Rough figures, taken from calculations and perturbed at random

Within approximate HSE06, the complex formed by a La dopant on a Hf site and a W dopant on a Hf site in HZO [Pc, #7] (an ordered alloy) is found to have a (−1/−2) level relative to the valence band maximum of 4.95 eV.
The complex formed by a B dopant on an Al site and a N self-interstitial in wurtzite aluminum nitride [P6<sub>3</sub>mc, #186] was studied in approximate HSE06, where its binding energy (positive if bound) for neutral defects equals 1.66 eV.
The complex formed by an As dopant on a Si site and a F dopant on an O site in low quartz (silicon dioxide) was studied in approximate HSE06, where its binding energy (positive if bound) for Fermi energy at the conduction band edge equals 0.6 eV.
Within approximate HSE06, the complex formed by a Sn dopant on a Hf site and an O self-interstitial in monoclinic hafnia is found to have a binding energy (positive if bound) for (Sn<sub>Hf</sub>-O<sub>i</sub>)<sup>0</sup> formed from Sn<sub>Hf</sub><sup>0</sup> + O<sub>i</sub><sup>0</sup> of 0.14 eV.
The complex formed by a Mg dopant on a Zr site and a Nb dopant on a Zr site in baddeleyite (zirconium dioxide) was studied in approximate HSE06, where its binding energy (positive if bound) for (Mg<sub>Zr</sub>-Nb<sub>Zr</sub>)<sup>-1</sup> formed from Mg<sub>Zr</sub><sup>-2</sup> + Nb<sub>Zr</sub><sup>+1</sup> equals 0.41 eV.
The complex formed by an Al dopant on a Zn site and a Na dopant on a Zn site in sphalerite (zinc sulphide) was studied in approximate HSE06, where its binding energy (positive if bound) for neutral defects equals 3.82 eV.
The complex formed by a B dopant on a Si site and a Si vacancy in β-silicon carbide was studied in approximate HSE06 (remark: B_Si–v_Si can rearrange into a lower defect), where its (−1/−2) level relative to the valence band maximum equals 2.14 eV.
Within approximate r2SCAN, S migration by the vacancy mechanism in ZrSiO4 [I41/amd] (zircon-type, on O's site, paired with a vacancy of O, charge 0) (remark: At the highest saddle the closed shell isn't the lowest electronic state) is found to have an E<sub>mig</sub> for 3D diffusion of 4.03 eV.
Within approximate HSE06, the complex formed by a N dopant on an O site and a N dopant on an O site in cuprite (copper(I) oxide) is found to have a binding energy (positive if bound) for (N<sub>O</sub>-N<sub>O</sub>)<sup>+1</sup> formed from N<sub>O</sub><sup>0</sup> + N<sub>O</sub><sup>+1</sup> of 0.37 eV.
Within approximate HSE06, the complex formed by a P dopant on a Si site and a Ti dopant on a Si site in β-silicon nitride is found to have a binding energy (positive if bound) for (P<sub>Si</sub>-Ti<sub>Si</sub>)<sup>+1</sup> formed from P<sub>Si</sub><sup>+1</sup> + Ti<sub>Si</sub><sup>0</sup> of 0.56 eV.
The complex formed by a Se vacancy and a Se vacancy in zinc blende ZnSe was studied in approximate HSE06, where its binding energy (positive if bound) for Fermi energy at mid-gap equals 0.28 eV.
Within approximate HSE06, the complex formed by a Ca dopant on an Y site and an O vacancy in C-type yttria is found to have a binding energy (positive if bound) for neutral defects of 4.5 eV.
A N dopant on an O site in cubic scandia [Ia-3, #206] was studied in approximate HSE06, where its (0/−1) level relative to the valence band maximum equals 2.27 eV.
Within approximate HSE06, the complex formed by a N dopant on an O site and a Na dopant on a Mg site in magnesia [Fm-3m, #225] is found to have a binding energy (positive if bound) for (N<sub>O</sub>-Na<sub>Mg</sub>)<sup>-1</sup> formed from N<sub>O</sub><sup>0</sup> + Na<sub>Mg</sub><sup>-1</sup> of 0.16 eV.
As on Ge's site next to interstitial H in rutile GeO2 [P42/mnm] was studied in approximate HSE06, where its binding energy (positive if bound) for (As<sub>Ge</sub>-H<sub>i</sub>)<sup>0</sup> formed from As<sub>Ge</sub><sup>-1</sup> + H<sub>i</sub><sup>+1</sup> equals 1.22 eV.
Within approximate r2SCAN, vacancy-mediated Nb diffusion on the Cu sublattice in fcc copper [Fm-3m, #225] is found to have an E<sub>mig</sub> for 3D diffusion of 0.84 eV.